Machine-learning estimates for possibly hypothetical materials (not first-principles results)

ML-r2SCAN+rVV10 with HSE06 band edges predicts that a cubic PbSe(100)/α-Cr2O3(0001) junction has a valence offset (film less substrate) of 2.11 eV.